Estimates from a network trained on simulations for materials that may not exist (not first-principles results).

| Crystal | Symmetry | Method | CBM effective mass [m_0] |
|---|---|---|---|
| FeGeSeTe | P21 | ML-DFT-r2SCAN | 2.58 |
| Cl16LiMo7RbS3 | P-1 | ML-r2SCAN+U+rVV10 | 17.7 |
| BaCaF12Ti2 | R-3 | ML-DFT-r2SCAN | 35 |
| Br6CaSn | C2/c | ML-r2SCAN+rVV10 | 0.84 |
| CrNbO5 | C2 | ML-r2SCAN+U | 3.5 |
| K15BeH49OsPt7 | Fm-3m | ML-DFT-r2SCAN | 1.07 |
| C9H11ClN2O | P-1 | ML-r2SCAN+rVV10 | 5.6 |
| AcBi3S6 | P21/m | ML-r2SCAN+rVV10 | 0.60 |
| As2O10Zn5 | P-1 | ML-DFT-r2SCAN | 0.33 |
| Be2H2KP | Cmcm | ML-DFT-r2SCAN | 0.57 |
| Na3Te3Y | R-3 | ML-r2SCAN+rVV10 | 1.16 |
| MnO8PtSnTi | Cc | ML-r2SCAN+rVV10 | 1.72 |
| HgC3NH4Br2 | P-1 | ML-r2SCAN+rVV10 | 1.92 |
| BrCl2K3 | P-3m1 | ML-r2SCAN+rVV10 | 0.43 |
| C15H16INO | P-1 | ML-r2SCAN+rVV10 | 6.0 |
| AgScS2 | I-42d | ML-r2SCAN+rVV10 | 1.14 |
| Al2BaO5Pd | P4/mbm | ML-DFT-r2SCAN | 5.2 |
| C26H40O2 | P-1 | ML-r2SCAN+rVV10 | 6.3 |
| C4H4I4O4Pb3 | Pbcn | ML-r2SCAN+rVV10 | 1.17 |
| Al2O6TiZn | R3 | ML-DFT-r2SCAN | 6.3 |
| AgCl4I4LiSc2 | C2/m | ML-r2SCAN+rVV10 | 2.50 |
| Ba2CaF2O12Ta4 | R-3m | ML-DFT-r2SCAN | 0.81 |
| H2O3Pt | P212121 | ML-DFT-r2SCAN | 1.51 |
| BiO6PaRb2 | R3 | ML-DFT-r2SCAN | 0.98 |
| Ba2TaN3 | C2/c | ML-DFT-r2SCAN | 1.01 |
| Cu3LaO21Ti10 | P1 | ML-DFT-r2SCAN | 7.3 |
| AgHgKS2 | P2/c | ML-r2SCAN+rVV10 | 0.48 |
| C12H14CaN8 | P21/c | ML-r2SCAN+rVV10 | 5.3 |
| (NH4)3Zr2(SO4)F9·2H2O | C2/m | ML-r2SCAN+rVV10 | 24.0 |
| Ca2O9Rb2Ti3 | Pc | ML-DFT-r2SCAN | 1.19 |
| GaLaMg2O5 | P-1 | ML-DFT-r2SCAN | 0.45 |
| Ba8Er4O17 | I4mm | ML-DFT-r2SCAN | 1.82 |